Estimated by a model fitted to DFT

With ML-predicted r2SCAN+rVV10, we obtain for a monoclinic MoO2(100)/RuGa2(001) junction (remark: this method failed a lab check: work of separation) a work of interfacial separation of 1.69 J/m^2.

With ML-predicted r2SCAN+rVV10, we obtain for Pnna GeAsSe(001) on R-3m KPrO2(10-14) a work of interfacial separation of 0.43 J/m^2.

Calculations on a Ti2O3(0001)/TbHg(100) junction with ML-predicted r2SCAN+rVV10 yield a work of interfacial separation of 2.87 J/m^2.

With ML-predicted r2SCAN+rVV10, we obtain for a Cu(100)/ScSe(100) junction a work of interfacial separation of 1.45 J/m^2.

With ML-predicted r2SCAN+rVV10, we obtain for a Co2AlSi2(11-20)/LaRh2(111) junction a work of interfacial separation of 2.76 J/m^2.

Calculations on a TiH2(101)/SrO(100) junction with ML-predicted r2SCAN+rVV10 (remark: this method failed a lab check: work of separation) yield a work of interfacial separation of 0.73 J/m^2.

Calculations on Pmmn Ag3Sn(100) on P-3m1 CaO2H2(0001) with ML-predicted r2SCAN+rVV10 (remark: this method failed a lab check: work of separation) yield a work of interfacial separation of 0.35 J/m^2.

Calculations on a TiAl(110)/SiO2(100) (P41212) junction with ML-predicted r2SCAN+rVV10 (remark: this method failed a lab check: work of separation) yield a work of interfacial separation of 2.41 J/m^2.

With ML-predicted r2SCAN+rVV10, we obtain for P4mm BaTiO3(100) on Fd-3m Si(110) a work of interfacial separation of 1.74 J/m^2.

With ML-predicted r2SCAN+rVV10, we obtain for an InF3(0001)/MgBr2(0001) junction a work of interfacial separation of 0.22 J/m^2.

With ML-predicted r2SCAN+rVV10, we obtain for an AlSb(111)B/ZnTe(111)B junction a work of interfacial separation of 0.69 J/m^2.

Calculations on a MgAg(111)/TaAs2(20-1) junction with ML-predicted r2SCAN+rVV10 yield a work of interfacial separation of 1.82 J/m^2.

Calculations on a Mo(110)/MgH2(101) junction with ML-predicted r2SCAN+rVV10 (remark: this method failed a lab check: work of separation) yield a work of interfacial separation of 2.4 J/m^2.

With ML-predicted r2SCAN+rVV10, we obtain for a Cr2AlC(0001)/Ni3Si(111) junction a work of interfacial separation of 5.19 J/m^2.

With ML-predicted r2SCAN+rVV10, we obtain for an AlB2-type YSi2(10-11)/IrSi(010) junction a work of interfacial separation of 2.88 J/m^2.

Calculations on P63/mmc MoSe2(0001) on R3m MoS2(0001) with ML-predicted r2SCAN+rVV10 yield a work of interfacial separation of 0.39 J/m^2.